# Neural-network predictions for real and hypothetical materials

[ML-r²SCAN with hybrid band edges] a-Al0.5Ga0.5O1.09N0.27/gallium nitride gate stack (remark: a learned potential made the glass; this method failed a lab check): CBO (Al0.5Ga0.5O1.09N0.27 relative to GaN) = 1.09 eV
[ML-r²SCAN with hybrid band edges] a-B0.7La0.3O1.5/molybdenum disulfide monolayer gate stack (remark: a learned potential made the glass; this method failed a lab check): CBO (B0.7La0.3O1.5 relative to MoS2) = 3.52 eV